Machine-learning estimates, not calculations

ML-estimated HSE06 predicts that Be on the Si sublattice and the N_i defect side by side in 4H-SiC has a complex binding energy for total charge +1 of 3.28 eV.